Provenance: each value below was estimated by a machine-learned model emulating the named method, and none was calculated or measured. Some random noise has been added.

At the surrogate r2SCAN level, the segregation energy for an extra W atom between lattice sites at the buried interface of LaOs2-covered Si(111) (remark: an idealized interface) is -2.0 eV.
In the surrogate r2SCAN description of Zn on a host lattice site at the interface of Ni2Si (Co2Si type) on Ge(111) (remark: an idealized interface), the interfacial dopant segregation energy is -1.0 eV.
The segregation energy (final minus initial energy as the dopant leaves the semiconductor interior for the best interface site) for substitutional S at the plane of contact between GdSi and Ge(001) (remark: an idealized interface), according to surrogate r2SCAN, is about -6.94 eV.
The surrogate r2SCAN bulk-to-interface transfer energy (dopant energy at the best interface site minus that in the semiconductor) for N on the Si sublattice at the YGe (CrB type)/Si(111) interface (remark: an idealized interface) is about -3.6 eV.
Here the interface segregation energy (referenced to the dopant inside the semiconductor, negative if the best interface site attracts it) for a single Ni interstitial at the interface of Si(001) with an overlayer of PdAs2 (remark: an idealized interface) is given by surrogate r2SCAN as about -2.0 eV.
The entry for an extra N atom between lattice sites placed at the Y2Au-on-Ge(001) interface (remark: an idealized interface) records the surrogate r2SCAN segregation energy (negative when the best interface site is more stable than a site inside the semiconductor) as -4.2 eV.
For a single Fe interstitial at the CoSi2/Si(111) interface (remark: an idealized interface), the segregation energy (best interface site versus semiconductor bulk, negative values favour pile-up) at the surrogate r2SCAN level of theory is about -2.9 eV.
Method: surrogate r2SCAN; property: bulk-to-interface segregation energy; structure: S at an interstitial site at the interface that Si(001) forms with Ta2Co (remark: an idealized interface); value: -1.78 eV.
The surrogate r2SCAN prediction for the segregation energy (negative when the best interface site is more stable than a site inside the semiconductor) of the Lu3Si5 (AlB2 type with ordered vacancies)/Si(111) heterointerface hosting one Ti atom in an interstitial position (remark: an idealized interface) is about -0.01 eV.
If surrogate r2SCAN is used for the Mg-on-Si substitution at the buried interface of W5Si3 (W5Si3 type)-covered Si(111) (remark: an idealized interface), the resulting segregation energy is about -2.8 eV.
The surrogate r2SCAN functional places the segregation energy (final minus initial energy as the dopant leaves the semiconductor interior for the best interface site) for one Bi atom in place of a host Si atom at the Ti3Rh5/Si(111) interface (remark: an idealized interface) at -1.1 eV.
System: Si on a host lattice site at the plane of contact between Ir2Si and Ge(111) (remark: an idealized interface); functional: surrogate r2SCAN; segregation energy (minimum dopant energy over interface sites minus its energy within the semiconductor): -0.48 eV.
For Mg on a host lattice site at the interface that Si(110) forms with CaGe (remark: an idealized interface), surrogate r2SCAN gives the segregation energy per dopant atom as about -3.07 eV.
According to surrogate r2SCAN, the bulk-to-interface segregation energy for Ga occupying one Si site located at the SiGe(110)/NiGe boundary (remark: an idealized interface) equals -0.3 eV.
What does surrogate r2SCAN give for the best-site segregation energy of Mg substituting for Si at the interface between ErS and SiGe(110) (remark: an idealized interface)? -2.6 eV.
The predicted best-site segregation energy (interface minus semiconductor interior) for the Mg-on-Si substitution placed at the CoSi2 (fluorite type)-on-Si(111) interface (remark: an idealized interface), using surrogate r2SCAN, is -2.9 eV.
The best-site segregation energy (interface minus semiconductor interior) for the PtGa2/Ge(111) heterointerface hosting an extra Pd atom between lattice sites (remark: an idealized interface), according to surrogate r2SCAN, is about -1.9 eV.
